According to ML-r2SCAN+rVV10, amorphous Nb<sub>55</sub>Se<sub>19</sub>Te<sub>14</sub>S<sub>12</sub> (remark: a learned potential made the glass) has a formation energy of -0.5 eV atom⁻¹.
At the ML-r2SCAN with hybrid band edges level, the 4H-SiC/Lu<sub>0.6</sub>Sr<sub>0.4</sub>O<sub>0.79</sub>N<sub>0.34</sub> interface (remark: a learned potential made the glass; this method failed a lab check) shows an electron barrier from 4H-SiC into Lu<sub>0.6</sub>Sr<sub>0.4</sub>O<sub>0.79</sub>N<sub>0.34</sub> of -0.4 eV.
At the ML-DFT-r2SCAN level, amorphous Zr<sub>75</sub>Sn<sub>18</sub>Mo<sub>7</sub> (remark: a learned potential made the glass) shows a material density of 6.8 g/cc.
According to ML-DFT-r2SCAN, a dilute Ge solute in Hf [P6/mmm] has a solution enthalpy referenced to the pure solute element of -0.6 eV.
According to ML-DFT-r2SCAN, c-BN (001) covered by CoAl has an interfacial energy γ of 3.7 J/m².
According to ML-DFT-r2SCAN, monoclinic TlZnAuO<sub>4</sub> [#4] has a conduction-band effective mass of 0.4 m_e.
At the ML-r2SCAN+rVV10 level, orthorhombic YSc<sub>2</sub>Te<sub>4</sub> [#63] shows an ω<sub>p</sub> of 2.0 eV.
At the ML model of the study of adsorption in HSE06 (starting from r2SCAN's structures) level, hexagonal SiMg<sub>4</sub>N<sub>3</sub> (10-10) [#194] shows a H adsorption energy (HSE06) of -0.8 eV.
At the ML-r2SCAN+U+rVV10 level, tetragonal Ti<sub>2</sub>SnRu<sub>3</sub>O<sub>12</sub> [#109] (remark: without LO-TO splitting) shows a highest optical phonon frequency at Γ of 786 cm-1.
At the ML-r2SCAN+rVV10 with HSE06 band edges level, InNbO<sub>4</sub> (010) grown on tetragonal HfO<sub>2</sub> (101), coincidence cell 2 shows a hole barrier from InNbO<sub>4</sub> into HfO<sub>2</sub> of -0.2 eV.
According to ML-r2SCAN with HSE06 band edges, ZnSe (001) covered by ScPd (remark: this method failed a lab check) has an electron Schottky barrier of 0.7 eV.
At the ML-r2SCAN+D3 level, amorphous Ge29As14Al11Se46 (remark: a learned potential made the glass) shows a formation energy of -0.3 eV atom⁻¹.
According to ML-DFT-r2SCAN, amorphous SiO<sub>2</sub>-Al<sub>2</sub>O<sub>3</sub>-Ta<sub>2</sub>O<sub>5</sub> (molar ratio 72.6:21:6.4) (remark: a learned potential made the glass) has a low-frequency dielectric constant of 5.5.
According to ML-r2SCAN+rVV10, NbIr (110)/FeS<sub>2</sub> (100) (remark: this method failed a lab check) has a work per unit area to separate the interface into two free surfaces of 3.1 J/m².
According to ML-PBEsol+U, monoclinic Na<sub>3</sub>Cd<sub>2</sub>RuO<sub>6</sub> [#12] has a static dielectric constant ε<sub>0</sub> of 15.
At the ML model of a dielectric-dependent hybrid + spin-orbit coupling level, the β-(In<sub>x</sub>Ga<sub>1−x</sub>)<sub>2</sub>O<sub>3</sub> (x = 0.125)/β-(Al<sub>x</sub>In<sub>1−x</sub>)<sub>2</sub>O<sub>3</sub> (x = 0.75) heterojunction, pseudomorphic on β-Ga<sub>2</sub>O<sub>3</sub>(001) (remark: this method failed a lab check) shows a hole barrier from β-In<sub>0.25</sub>Ga<sub>1.75</sub>O<sub>3</sub> into β-Al<sub>1.5</sub>In<sub>0.5</sub>O<sub>3</sub> of 0.3 eV.